Predictions of a model fitted to DFT for possibly hypothetical materials (not calculations).

vanadium cobalt silicide VCo2Si2 (I4/mmm) / ML-DFT (r2SCAN) / ε2 at 3 eV excluding the intraband (Drude) term 13.2
AuBTe2 (Amm2) / ML-r2SCAN+rVV10 / ε2 at 3 eV excluding the intraband (Drude) term 9.6
ScAuGeRh (Pmmm) / ML-DFT (r2SCAN) / ε2 at 3 eV excluding the intraband (Drude) term 14.4
Zr-Ni-Cu compound ZrNiCu2 (P-3m1) / ML-DFT (r2SCAN) / ε2 at 3 eV excluding the intraband (Drude) term 15.3
Sc-Cu-Al compound Sc6CuAl3 (C2/m) / ML-DFT (r2SCAN) / ε2 at 3 eV excluding the intraband (Drude) term 10.7
RhMoCu (P3m1) / ML-DFT (r2SCAN) / ε2 at 3 eV excluding the intraband (Drude) term 24.4
Ta-Co-Al compound Ta4Co5Al (P4/mmm) / ML-DFT (r2SCAN) / ε2 at 3 eV excluding the intraband (Drude) term 21.8
barium silver zinc sulfide BaAg2ZnS4 (I222) / ML-DFT (r2SCAN) / ε2 at 3 eV excluding the intraband (Drude) term 1.48
potassium europium silicide K3Eu2Si10 (P-3m1) / ML-DFT (r2SCAN) / ε2 at 3 eV excluding the intraband (Drude) term 11.0
BaMg2Nb2Mo3Ir6 (Cm) / ML-DFT (r2SCAN) / ε2 at 3 eV excluding the intraband (Drude) term 23.1
zirconium scandium vanadium arsenide Zr8Sc5V3As9 (P3m1) / ML-DFT (r2SCAN) / ε2 at 3 eV excluding the intraband (Drude) term 13.0
Sr2Mn4Zn6Pd4Pt (Pmm2) / ML-DFT (r2SCAN) / ε2 at 3 eV excluding the intraband (Drude) term 9.5
cobalt nickel aluminum silicide CoNiAlSi (F-43m) / ML-DFT (r2SCAN) / ε2 at 3 eV excluding the intraband (Drude) term 11.4
La12Al3ZnCu8 (R3m) / ML-DFT (r2SCAN) / ε2 at 3 eV excluding the intraband (Drude) term 8.9
CuRh2Al (Pmma) / ML-DFT (r2SCAN) / ε2 at 3 eV excluding the intraband (Drude) term 12.5
rhodium iridium zinc boride RhIr3ZnB3 (Pmmm) / ML-DFT (r2SCAN) / ε2 at 3 eV excluding the intraband (Drude) term 14.7